Machine-learning estimates, not calculations

Within ML-estimated r2SCAN+rVV10, a film of P4/mmm TaRu (110) on P63mc AlN (10-10) (remark: this method failed a lab check: work of separation) is found to have a work of separation (WoS) of 2.81 J m-2.
CoAl (110)/MoB (110) (α-MoB type) was studied in ML-estimated r2SCAN+rVV10 (remark: this method has passed no lab check, and failed one on pairs that react), where its interfacial cleavage energy equals 4.02 J m-2.